Estimates, from a fitted model

For each compound: ML-estimated band gap [eV]; ML-estimated energy of formation [eV/atom]
Cs$_{2}$LiPSe$_{4}$: 2.46, -1.06
ErSCl: 3.85, -2.47
TlIn$_{0.3}$Cs$_{0.7}$Te$_{2}$: 0.81, -0.58
Ir2CdS4 (Fd-3m): 1.38, -0.53
S4SiSn2 (P21/c): 2.30, -0.61
K$_{2}$SnTeO$_{6}$: 3.31, -1.80
Zn$_{0.63}$Mg$_{0.37}$Se: 3.25, -1.10
K$_{4}$Mg(GeSe$_{3}$)$_{2}$: 2.48, -1.13